Properties predicted by machine learning for materials that may not exist.

When Ta2BaO6 (space group P-31m, No. 162) is calculated with ML-DFT-HSE06 (remark: without LO-TO splitting), the highest-frequency Γ mode without LO–TO splitting is 771 1/cm.
We ran ML-r2SCAN+rVV10 on ZrSrBaBr8 (space group P-62m, No. 189) (remark: without LO-TO splitting) and found that its highest-frequency Γ mode without LO–TO splitting is 224 1/cm.
When PrOBr (space group P4/nmm) is calculated with ML-DFT-r2SCAN (remark: without LO-TO splitting), the highest-frequency Γ mode without LO–TO splitting is 485 1/cm.
We ran ML-r2SCAN+rVV10 on BaYAuTe2S (space group Cmcm) (remark: without LO-TO splitting) and found that its highest-frequency Γ mode without LO–TO splitting is 245 1/cm.
When Hf6PaGdO16 (space group Imm2, No. 44) is calculated with ML-DFT-r2SCAN (remark: without LO-TO splitting), the highest-frequency Γ mode without LO–TO splitting is 756 1/cm.
When InPd3Ba3 (space group P-1, No. 2) is calculated with ML-DFT-r2SCAN (remark: without LO-TO splitting), the highest-frequency Γ mode without LO–TO splitting is 153 1/cm.
When Ga4Tl2Te9 (space group P4/m, No. 83) is calculated with ML-DFT-r2SCAN (remark: without LO-TO splitting), the highest-frequency Γ mode without LO–TO splitting is 233 1/cm.
We ran ML-DFT-r2SCAN on Tm2Ti2O7 (space group Fd-3m) (remark: without LO-TO splitting) and found that its highest-frequency Γ mode without LO–TO splitting is 805 1/cm.
We ran ML-r2SCAN+rVV10 on KHg(CN)2I (space group Cmcm) (remark: without LO-TO splitting) and found that its highest-frequency Γ mode without LO–TO splitting is 2349 1/cm.
When AuSrGe3 (space group I4mm, No. 107) is calculated with ML-DFT-r2SCAN (remark: without LO-TO splitting), the highest-frequency Γ mode without LO–TO splitting is 208 1/cm.
We ran ML-r2SCAN+rVV10 on Zr2Ge6Bi2Te15 (space group P21/m) (remark: without LO-TO splitting) and found that its highest-frequency Γ mode without LO–TO splitting is 231 1/cm.
When Bi6MnS10 (space group R-3m) is calculated with ML-r2SCAN+rVV10 (remark: without LO-TO splitting), the highest-frequency Γ mode without LO–TO splitting is 284 1/cm.